Estimates, from a fitted model

Columns: ML-estimated index of refraction; ML-estimated atomic volume [Å³ per atom]; ML-estimated fundamental gap [eV]
Cs2H12CuW2O14: 1.66 11.99 3.06
Na5VNi4S6O27: 1.65 12.04 2.86
EuBrF: 1.82 21.6 3.36
lithium sodium titanium fluoride (Li2NaTiF6): 1.41 11.50 3.25
RbYH2S2O9: 1.56 13.44 7.39
Li2Al2CoRh2S8: 2.88 17.24 1.19
NBr4CaF3 (space group Pm-3m): 1.76 25.6 2.93
CsGd(WO4)2: 2.01 14.64 4.40